# Learned estimates of DFT results for known or invented materials

Calculations on Ca1 Hf7 O15 (space group P1, No. 1) with ML-HSE yield a predicted band gap E_g of 5.90 eV.
Calculations on GaMo2Ir2S8 (space group Pbcn) with ML-HSE yield a predicted band gap E_g of 1.16 eV.
With ML-HSE, we obtain for F15 Li10 O4 Sb3 (space group P-1, No. 2) a predicted band gap E_g of 4.66 eV.
Calculations on Yb2O3 (space group P-3m1) with ML-HSE yield a predicted band gap E_g of 4.36 eV.
Calculations on Fe7 H8 Mn2 O28 Si7 (space group P1, No. 1) with ML-HSE yield a predicted band gap E_g of 2.33 eV.
Calculations on BaMn(PO4)2 (space group C2/m) with ML-HSE yield a predicted band gap E_g of 3.44 eV.
Calculations on Zn2Ni2AsP3S12 (space group P21) with ML-HSE yield a predicted band gap E_g of 2.48 eV.
Calculations on AlSiTe3 (space group Ama2) with ML-HSE yield a predicted band gap E_g of 1.91 eV.
Calculations on Ca2 O6 Sc1 V1 (space group P21/c, No. 14) with ML-HSE yield a predicted band gap E_g of 3.21 eV.
With ML-HSE, we obtain for F5 Ho1 K2 (space group Pnma, No. 62) (remark: 4f levels left out) a predicted band gap E_g of 9.23 eV.
With ML-HSE, we obtain for Hf1 Lu2 Pb1 Se6 (space group C2/m, No. 12) a predicted band gap E_g of 2.00 eV.
Calculations on Na2LiPaS4 (space group P2/m) with ML-QSGW yield a predicted band gap E_g of 3.88 eV.
With ML-HSE, we obtain for Ruddlesden–Popper Li2CaTa2O7 (space group Pnma, No. 62) a predicted band gap E_g of 4.43 eV.
With ML-HSE, we obtain for Pd1 Sc2 Se2 W1 (space group P-3m1, No. 164) a predicted band gap E_g of 0.00 eV.
Calculations on Cd16 Mg1 Se16 Te8 Zn7 (space group Pm, No. 6) with ML-HSEsol yield a predicted band gap E_g of 1.56 eV.
With ML-HSE, we obtain for Au7 K1 Rb4 S3 Se3 (space group P-3m1, No. 164) a predicted band gap E_g of 2.70 eV.
With ML-evGW0, we obtain for K1 Na2 O2 Pt1 (space group Pnnm, No. 58) a predicted band gap E_g of 2.71 eV.
Calculations on Li8PbNi2ZnO12 (space group P-1) with ML-G0W0 with spin-orbit coupling yield a predicted band gap E_g of 2.15 eV.
Calculations on Br6 P1 Y4 (space group Pbam, No. 55) with ML-HSE yield a predicted band gap E_g of 0.00 eV.
With ML-HSE, we obtain for BaCa11Mn9N17 (space group P21/c) a predicted band gap E_g of 1.07 eV.
Calculations on ordered Cs0.5K0.5Li2Sb (space group Pmm2, No. 25) with ML-HSE yield a predicted band gap E_g of 1.27 eV.
Calculations on C7H5Br2NO (space group P212121, No. 19) with ML-HSE yield a predicted band gap E_g of 4.24 eV.
With ML-HSE, we obtain for Mg3TlFe7O14 (space group Cm) a predicted band gap E_g of 2.40 eV.
Calculations on C9H11BrO3 (space group P-1, No. 2) with ML-HSE yield a predicted band gap E_g of 4.43 eV.
With ML-G0W0 with spin-orbit coupling, we obtain for ordered GaSb0.2As0.8 (space group Cmc21, No. 36) a predicted band gap E_g of 1.02 eV.
With ML-HSE, we obtain for CaTh(PO4)2 (space group Cm) a predicted band gap E_g of 6.87 eV.
Calculations on Ca4 Mo4 N7 (space group P63/m, No. 176) with ML-HSE yield a predicted band gap E_g of 0.00 eV.
Calculations on Na4 P2 Zn1 (space group R-3m, No. 166) with ML-HSE yield a predicted band gap E_g of 1.66 eV.
With ML-HSE, we obtain for Ag1 Fe1 O4 Ru1 (space group Imma, No. 74) a predicted band gap E_g of 1.55 eV.
Calculations on Au5 Bi6 Ge2 Ir1 Ni1 (space group P4mm, No. 99) with ML-HSE yield a predicted band gap E_g of 0.00 eV.
Calculations on C18H20BaN6La8 (space group P-1, No. 2) with ML-HSE yield a predicted band gap E_g of 2.67 eV.
Calculations on NaLiTiV4O12 (space group P2/m) with ML-HSE yield a predicted band gap E_g of 2.37 eV.